According to ML-r²SCAN with HSE06 band edges, a chlorine interstitial (Cl_i) in orthorhombic Ni(OH)Cl [Pnma] (remark: further charges may be stable) has a (+1/0) charge transition level above the VBM of 1.56 eV. According to ML-HSE06, nitrogen substituting for oxygen (NO) in cubic SrY2O4 [Fd-3m] (remark: further charges may be stable) has a (+1/0) charge transition level above the VBM of 1.41 eV. According to ML-r²SCAN with HSE06 band edges, lithium at an interstitial site (Li_i) in monoclinic Al3F11 [C2/m] (remark: further charges may be stable) has a (+1/0) charge transition level above the VBM of 6.24 eV. According to ML-HSE06, an oxygen-site vacancy (VO) in monoclinic Ba2Gd2O5 [C2/m] (remark: further charges may be stable) has a (+1/0) charge transition level above the VBM of 3.85 eV. At the ML-r²SCAN with HSE06 band edges level, a nitrogen-on-indium antisite defect (NIn) in monoclinic ordered In0.125Al0.875N [Cm] (remark: further charges may be stable) shows a (+1/0) charge transition level above the VBM of 2.28 eV. According to ML-r²SCAN with HSE06 band edges, a nitrogen-site vacancy (VN) in orthorhombic GeSi2N2 [Cmc21] (remark: further charges may be stable) has a (+1/0) charge transition level above the VBM of 1.28 eV. At the ML-HSE06 level, strontium substituting for selenium (SrSe) in monoclinic ZrSe3 [P21/m] (remark: further charges may be stable) shows a (+1/0) charge transition level above the VBM of 0.78 eV. According to ML-r²SCAN+rVV10 with HSE06 band edges, lanthanum substituting for strontium (LaSr) in monoclinic Sr2CaAl2As4 [C2/m] (remark: further charges may be stable) has a (+1/0) charge transition level above the VBM of 0.85 eV. At the ML-r²SCAN with HSE06 band edges level, Ti vacancy in RaTiO3 [C2221] (remark: further charges may be stable) shows a (+1/0) charge transition level above the VBM of 0.79 eV. At the ML-DD-RSH-CAM level, an yttrium-on-nitrogen antisite defect (YN) in hexagonal LaY2N3 [P61] (remark: further charges may be stable) shows a (+1/0) charge transition level above the VBM of 1.73 eV. According to ML-r²SCAN with HSE06 band edges, zirconium substituting for gallium (ZrGa) in hexagonal In3Ga5Cu2Se4O9 [P6322] (remark: further charges may be stable) has a (+1/0) charge transition level above the VBM of 1.24 eV. At the ML-r²SCAN with HSE06 band edges level, B vacancy in BaBPSe5 [P3221] (remark: further charges may be stable) shows a (+1/0) charge transition level above the VBM of 0.60 eV.